Surrogate-model predictions

Calculations on HfGeO4 (001) on top of Cr2O3 (10-11) with surrogate r²SCAN+rVV10 yield a work of interfacial separation of 1.8 J m-2. With surrogate r²SCAN+rVV10, we obtain for Ho (10-11) on top of Ir4Si5 (100) a work of interfacial separation of 3.8 J m-2. With surrogate r²SCAN+rVV10, we obtain for V3Ge (110) on top of Co2MnSi (110) a work of interfacial separation of 4.8 J m-2. Calculations on ScNi2 (111) on top of PdAs2 (111) with surrogate r²SCAN+rVV10 yield a work of interfacial separation of 3.7 J m-2. With surrogate r²SCAN+rVV10, we obtain for ZnSnAs2 (110) on top of cubic C (110) a work of interfacial separation of 2.1 J m-2. With surrogate r²SCAN+rVV10, we obtain for Pm-3m TiTc(110) on Cmcm Fe3Al2Si4(010) a work of interfacial separation of 3.9 J m-2. With surrogate r²SCAN+rVV10, we obtain for Fm-3m Li2Te(111) on R-3m Sr3P2O8(0001) a work of interfacial separation of 0.7 J m-2. Calculations on Fd-3m HfW2(111) on P42/mnm RuO2(110) with surrogate r²SCAN+rVV10 yield a work of interfacial separation of 5 J m-2.